Estimates, from a fitted model

ML-estimated elastic constant C11 [GPa]:
La2V0.03C2.995 146
Tb2W3 213
AlFe2PRh4S12 134
Sr0.31Ba0.69 16.0
Be2Ge 205
CeRu2P2 286
GeO 95
EuI 39.9
ErV4GaO13 128
BaBrCl (P4/nmm) 54
Li8NiSn3Rh 81
Rh2MnCo 240
Si0.8Co6.32W0.176Mo0.704 305
CuI2 28.0
K12Pb3CO10 46.2
CuSb 119
ZnBrF (P4/nmm) 80
KGeCl3 20.1
SiPt3 308
La2S2O7 149
Gd9Al2O15Cl3 187
AuOF 119
CeBSb2 124
FeMg0.2Nb0.8O3 278
LuGdPd 96
YB 186
ZrS0.37Se1.63 120
Ho0.25Dy0.75 72
LaCu4Sb12 117
Sr4Mg2BP5 95
Cs2PdAuCl7 19.2
LiLaF4 115